Estimated by a model fitted to DFT

ML-predicted HSE06 gives a complex of boron replacing a germanium atom and an extra, interstitial chromium atom in diamond-cubic Ge (Fd-3m) (remark: shallow levels aren't counted) a E_C − ε(+1/0) of 0.44 eV.
surrogate HSE06 gives substitutional Mg on the C site next to Ga substituting for C in diamond (C) (remark: shallow levels aren't counted) a +1/0 transition level relative to the CBM (downward) of 4.19 eV.
ML-predicted HSE06 gives Sb on the Y site next to an extra, interstitial Co atom in C-type Y2O3 (remark: shallow levels aren't counted) a +3/+1 level below the conduction band minimum of 2.88 eV.
ML-HSE06 predicts that the F_i-O_i pair in monoclinic ZrO2 (remark: shallow levels aren't counted) has a E_C − ε(+1/-1) of 3.73 eV.
estimated HSE06 gives the B_Si-Sr_Si complex in alpha-quartz SiO2 (P3221) (remark: shallow levels aren't counted) an energy of the -1/-2 transition below the conduction band bottom of 4.23 eV.
ML-predicted HSE06 gives Sn substituting for Hf as a nearest neighbour of the C interstitial in monoclinic HfO2 (remark: shallow levels aren't counted) a ε(-2/-4) measured down from the conduction band edge of 0.79 eV.
estimated HSE06 predicts that Sr replacing a Ga atom beside Mg on the Ga site in zinc-blende GaAs (remark: shallow levels aren't counted) has a -1/-2 transition level relative to the CBM (downward) of 0.87 eV.
estimated HSE06 predicts that C at a site normally held by Si adjacent to In substituting for C in 4H-SiC (P63mc) (remark: shallow levels aren't counted) has a E_C − ε(+2/+1) of 2.69 eV.
ML-predicted HSE06 predicts that one Ge atom in place of a host Si atom with the N_i defect as its nearest neighbour in HfSiO4 (I41/amd) (remark: shallow levels aren't counted) has a CBM-referenced depth of ε(+3/+2) of 6.19 eV.